Output of a DFT surrogate for real and hypothetical materials (not calculations):

Compound & Functional & Remark & W_sep [J m⁻²] \\
\hline
SrP(10-10)/BaZrO3(110) interface & ML-r2SCAN+rVV10 & this method failed a lab check & 1.44 \\
Ba4As2O(001)/AlAs(110) interface & ML-r2SCAN+rVV10 & this method failed a lab check & 0.63 \\
P63mc AlN(11-20) on P63/mcm Nb5N6(10-10) & ML-r2SCAN+rVV10 & this method failed a lab check & 3.37 \\
TaB2(0001)/CaF2(111) interface & ML-r2SCAN+rVV10 & this method failed a lab check & 0.68 \\